Throughout this document, values are a machine-learned model's estimates of what the named functional would produce, not calculations or measurements. Some random noise has been added.

For a system consisting of Y on a host lattice site directly beside Au on the Si sublattice in Si (Fd-3m), the ML-predicted HSE06 binding energy (neutral pair relative to its separate neutral parts, positive if bound) is 1.85 eV.
Modelling the nearest-neighbour configuration of Cu on the Si sublattice and As on the Si sublattice in SiGe, ordered as zinc blende (the real alloy is random) with ML-predicted HSE06, one finds that the neutral binding energy (referenced to the two isolated neutral defects, positive if pairing is favoured) is about 0.9 eV.
Question: For one Se atom in place of a host Si atom and an interstitial Mo atom in adjacent positions in the silicon lattice, what is the binding energy (energy released when two neutral defects form a neutral pair) in ML-predicted HSE06? Answer: 0.7 eV.
This section concerns a vacancy decorated with one Sb and three B on adjacent substitutional sites in silicon, whose total binding energy (energy released on assembling the neutral cluster from isolated neutral defects) in ML-predicted HSE06 is 3.99 eV.
The overall binding energy that ML-predicted HSE06 assigns to a dopant-vacancy complex of composition Te2BeV in germanium (remark: all defects neutral) is 5.5 eV.
